Properties predicted by machine learning for possibly hypothetical materials (not first-principles results):

ML-r²SCAN run on PdZn2Mg (R-3c, No. 167) finished: ε″ (interband, 5 eV) = 5.06